Estimated by a model fitted to DFT

Formula & Symmetry & Case & Functional & Result \\
\hline
BeO & P63mc & interstitial W diffusion, wurtzite, charge +2 & ML-estimated HSE06 & migration barrier 2.22 eV \\
Si2N2O & Cmc21 & interstitially diffusing C carrying total charge -2, orthorhombic & ML-HSE06 & migration barrier 2.19 eV \\
Al2O3 & R-3c & -1 state of the N interstitial, corundum & ML-estimated r2SCAN & migration energy 1.77 eV \\
C & Fd-3m & Al_C bound to a nearest-neighbour C vacancy [0], diamond-cubic & ML-predicted r2SCAN & migration barrier 8.29 eV \\